# A fitted model's guesses

| Crystal | Symmetry | Case | Method | Remark | Result |
|---|---|---|---|---|---|
| Mg2Sn3Se8(100) | P213, cubic | - | ML-r²SCAN+rVV10 | - | surface energy γ 0.4 J/m2 |
| K2Ag11Bi3Se2 | R3m, rhombohedral | - | ML-r²SCAN+D4 | - | predicted E_gap 0.0 eV |
| B9H38C7N6 | Cmcm, orthorhombic | - | ML-HSE06 hybrid DFT | - | predicted E_gap 6.4 eV |
| Pt8Zn | I4/mmm | - | ML-r2SCAN meta-GGA | - | rigidity modulus 74 GPa |
| Ba2Pt3O8 | C2/m, monoclinic | neutral V_O center, O-rich regime | ML-r2SCAN meta-GGA | - | E_f 2.1 eV |
| Mg3ScIn20Ni19 | P6/mmm, hexagonal | - | ML-r2SCAN meta-GGA | - | predicted E_gap 0.0 eV |
| Mn3Zn3Ni17Pd4(010) | Imm2, orthorhombic | - | ML-r2SCAN meta-GGA | - | work function φ 4.6 eV |
| amorphous silicon germanium aluminum oxide (Si0.76Ge0.16Al0.08O1.96) | - | - | ML-r²SCAN with HSE06's shift | a learned potential made the glass; this method failed a lab check | predicted E_Tauc 6.1 eV |
| C12H14N2O2S | P21, monoclinic | - | ML-HSE06 hybrid DFT | - | high-frequency dielectric constant ε_∞ 2.8 |
| ordered Mg0.25Zn0.75O | Cm, monoclinic | Cr_Zn center | ML-r²SCAN with HSE06 band edges | further charges may be stable | acceptor level (−1/0) above E_v 3.6 eV |
| GaHf2SbO8 | P-3m1 | (0001) surface | ML-r2SCAN meta-GGA | - | ionization potential (IP) 8.2 eV |
| Pr3Mg3As2PO3 | Pmc21, orthorhombic | - | ML-r2SCAN meta-GGA | 4f levels left out | predicted E_gap 1.2 eV |
| PdLaSn2(10-12) | P-3m1, trigonal | - | ML-r2SCAN meta-GGA | - | surface energy γ 0.8 J/m2 |
| Gd3O4 | C2/m | O migration by the interstitial mechanism, path: the easiest | ML-r²SCAN on a learned potential's paths | - | migration energy barrier 0.9 eV |
| Rb2Fe2O3 | Cm, monoclinic | - | ML-r²SCAN+U | - | m_h 7 mₑ |
| In0.5Al0.5As/MgS0.625Te0.375 on InP(001) | - | - | ML-HSE06 + spin-orbit coupling | this method failed a lab check | hole barrier from In0.5Al0.5As into MgS0.625Te0.375 0.7 eV |
| Ta3GaFeReRh | R3m | - | ML-HSE06 hybrid DFT | - | predicted E_gap 0.0 eV |
| Au | P63/mmc, hexagonal | dilute Zn impurity | ML-r2SCAN meta-GGA | - | solution energy referenced to the solute's elemental chemical potential -0.5 eV |
| Ni2Ge(312) | I4/mcm, tetragonal | - | ML-r2SCAN meta-GGA | - | work function φ 4.8 eV |
| amorphous Al76Si14Ge10 oxide | - | - | ML-r²SCAN+rVV10 | a learned potential made the glass | per-atom formation energy -3.0 eV per atom |
| Li4Sc2Al7Ge6 | Imm2 | - | ML-r2SCAN meta-GGA | - | rigidity modulus 46 GPa |
| C6H4Ag2N2O5 | P21/c, monoclinic | V_H center | ML-r²SCAN+rVV10 with HSE06 band edges | further charges may be stable | acceptor level (−1/0) above E_v 1.5 eV |
| BL La2GeCl2 | - | - | ML-r²SCAN+rVV10 | this method failed a lab check | ideal work of separation 0.23 J/m2 |
| K2Cr2O7 | C2/c, monoclinic | - | ML-r2SCAN meta-GGA | - | high-frequency dielectric constant ε_∞ (r2SCAN) 2.8 |
| amorphous Zr-Co-Hf (23 at.% Co and 15 at.% Hf, balance Zr) | - | - | ML-r2SCAN meta-GGA | a learned potential made the glass | per-atom formation energy 0.0 eV per atom |
| Sr5Tl3H | I4/mcm | - | ML-r2SCAN meta-GGA | - | room-temperature resistivity 125 μΩ-cm |
| Ba2ErRuO6(110) | Fm-3m, cubic | - | ML-r2SCAN meta-GGA | - | surface energy γ 1.4 J/m2 |
| CaAl2C2 | Pnma, orthorhombic | - | ML-r2SCAN meta-GGA | - | B_0 128 GPa |
| CsMg3Ti3N9 | Cmcm, orthorhombic | V_N center | an ML model of the study of a defect (r²SCAN, against HSE06's band edges) | further charges may be stable | defect formation energy at mid-gap under the most favorable growth conditions 0.7 eV |
| melt-quenched amorphous Y/Ti/Sr-doped SiO2 (10 cation % Y, 7 cation % Ti and 4 cation % Sr) | - | - | ML-r2SCAN meta-GGA | a learned potential made the glass | predicted electronic gap counting tail states 3.6 eV |
| Cs9KZn2PoSb4 | P1, triclinic | - | ML-r²SCAN+rVV10 | - | m_h 4 mₑ |
| AcAg3Ga2 | P6/mmm | (0001) surface | ML-r2SCAN meta-GGA | - | surface energy γ 1.0 J/m2 |